Estimated by a model fitted to DFT

At the surrogate r2SCAN+rVV10 level, P63/mmc TaS2(0001) on P4/nmm BiOBr(001) (remark: this method failed a lab check: work of separation) shows a W_sep of 0.24 J/m2.
At the surrogate r2SCAN+rVV10 level, a Pm (0001)/Ni (111) junction shows a W_sep of 3.61 J/m2.
According to surrogate r2SCAN+rVV10, a LuNiSb (110)/RbLaS2 (10-14) junction has a W_sep of 0.86 J/m2.
At the surrogate r2SCAN+rVV10 level, a CuAl (001)/Hf2Si (001) junction shows a W_sep of 3.77 J/m2.
According to surrogate r2SCAN+rVV10, Cmcm CaTi2O4(001) on P-6m2 MoP(0001) has a W_sep of 3.12 J/m2.
According to surrogate r2SCAN+rVV10, a Bi (01-12)/body-centered cubic W (100) junction has a W_sep of 2.85 J/m2.
According to surrogate r2SCAN+rVV10, a PtIn2 (111)/TlInSe2 (110) junction (remark: this method failed a lab check: work of separation) has a W_sep of 0.86 J/m2.
According to surrogate r2SCAN+rVV10, an orthorhombic CaSnO3 (010)/AgGaSe2 (101) junction has a W_sep of 0.6 J/m2.
According to surrogate r2SCAN+rVV10, a NiB (111)/SrGd2O4 (100) junction (remark: this method failed a lab check: work of separation) has a W_sep of 0.61 J/m2.
At the surrogate r2SCAN+rVV10 level, a PrCd (110)/ScPd3 (100) junction shows a W_sep of 3.14 J/m2.
According to surrogate r2SCAN+rVV10, an IrP3 (100)/Si3Ge (110) [diamond structure (100)] junction has a W_sep of 1.82 J/m2.
At the surrogate r2SCAN+rVV10 level, a HgPo (100)/Ca3VN3 (100) junction (remark: this method failed a lab check: work of separation) shows a W_sep of 1.04 J/m2.